Estimates from a network trained on simulations for real and hypothetical materials (not first-principles results).

When melt-quenched amorphous (Al2O3)0.316(SnO2)0.526(ZnO)0.158 is calculated with ML-r2SCAN+rVV10 (remark: a learned potential made the glass), the material density is 5.10 g/cm3.
We ran ML-r2SCAN+rVV10 on melt-quenched amorphous Ge34Sb12Te43S11 (at.%) (remark: a learned potential made the glass) and found that its material density is 5.29 g/cm3.
We ran ML-r2SCAN+rVV10 on melt-quenched amorphous Si58Se42 (at.%) (remark: a learned potential made the glass) and found that its material density is 3.17 g/cm3.
When melt-quenched amorphous As31P20Te49 (at.%) is calculated with ML-r2SCAN+rVV10 (remark: a learned potential made the glass), the material density is 5.01 g/cm3.
When melt-quenched amorphous (HfO2)0.86(BaO)0.14 is calculated with ML-r2SCAN+rVV10 (remark: a learned potential made the glass), the material density is 8.70 g/cm3.
We ran ML-r²SCAN on a-Zr50Nb26Ga24 (at.%) (remark: a learned potential made the glass) and found that its material density is 7.02 g/cm3.
We ran ML-r2SCAN+rVV10 on melt-quenched amorphous Si0.37Ti0.33Y0.3O1.35N0.34 (remark: a learned potential made the glass) and found that its material density is 3.93 g/cm3.
We ran ML-r2SCAN+rVV10 on amorphous La91Hf9 oxynitride with 19% N (remark: a learned potential made the glass) and found that its material density is 6.42 g/cm3.
We ran ML-r²SCAN on amorphous Fe75B20Al5 (remark: a learned potential made the glass) and found that its material density is 7.08 g/cm3.
We ran ML-r2SCAN+rVV10 on melt-quenched amorphous Si0.78Ge0.22O1.13N0.58 (remark: a learned potential made the glass) and found that its material density is 2.96 g/cm3.
When amorphous S78P22 oxynitride with 82% N is calculated with ML-r2SCAN+rVV10 (remark: a learned potential made the glass), the material density is 3.05 g/cm3.
We ran ML-r2SCAN+rVV10 on melt-quenched amorphous Ge31Si27Te42 (at.%) (remark: a learned potential made the glass) and found that its material density is 4.72 g/cm3.
When melt-quenched amorphous (ZrO2)0.71(Al2O3)0.213(Ta2O5)0.077 is calculated with ML-r2SCAN+rVV10 (remark: a learned potential made the glass), the material density is 5.31 g/cm3.
When melt-quenched amorphous (B2O3)0.306(SiO2)0.507(Al2O3)0.187 is calculated with ML-r2SCAN+rVV10 (remark: a learned potential made the glass), the material density is 2.18 g/cm3.
We ran ML-r2SCAN+rVV10 on melt-quenched amorphous Y0.92Sc0.08O0.6N0.6 (remark: a learned potential made the glass) and found that its material density is 4.93 g/cm3.
We ran ML-r2SCAN+rVV10 on melt-quenched amorphous (SiO2)0.89(ZnO)0.11 (remark: a learned potential made the glass) and found that its material density is 2.41 g/cm3.
When melt-quenched amorphous (SrO)0.48(CaO)0.351(Al2O3)0.17 is calculated with ML-r2SCAN+rVV10 (remark: a learned potential made the glass), the material density is 3.67 g/cm3.
When melt-quenched amorphous (HfO2)0.758(Ga2O3)0.242 is calculated with ML-r2SCAN+rVV10 (remark: a learned potential made the glass), the material density is 8.00 g/cm3.
When melt-quenched amorphous (HfO2)0.744(Al2O3)0.163(TiO2)0.093 is calculated with ML-r2SCAN+rVV10 (remark: a learned potential made the glass), the material density is 7.69 g/cm3.
When melt-quenched amorphous Zn39Se24S37 (at.%) is calculated with ML-r2SCAN+rVV10 (remark: a learned potential made the glass), the material density is 3.98 g/cm3.
We ran ML-r2SCAN+rVV10 on amorphous Ta9S44Sb40Te7 (remark: a learned potential made the glass) and found that its material density is 4.90 g/cm3.
When a-Nb77As23 (at.%) is calculated with ML-r2SCAN+rVV10 (remark: a learned potential made the glass), the material density is 7.88 g/cm3.
When melt-quenched amorphous Ge27P3Se70 (at.%) is calculated with ML-r2SCAN+rVV10 (remark: a learned potential made the glass), the material density is 4.06 g/cm3.
We ran ML-r2SCAN+rVV10 on melt-quenched amorphous (GeO2)0.895(Bi2O3)0.105 (remark: a learned potential made the glass) and found that its material density is 4.70 g/cm3.